According to ML-r2SCAN meta-GGA, AlTi₂Ga₄ in #139 has a bulk modulus of 113 GPa.

At the ML-r²SCAN+rVV10 level, H21C9N2Cl6 in P1 shows a hole mass of 10 m_e.

At the ML-HSE06 hybrid DFT level, Ca₃ZrSe₂O₉ in #51 shows an electronic permittivity of 3.3.

At the ML model of the study of adsorption in HSE06 (starting from r²SCAN's structures) level, Mo₂Ru₂N(0001) in #194 shows an adsorption energy of OH by HSE06 of -0.5 eV.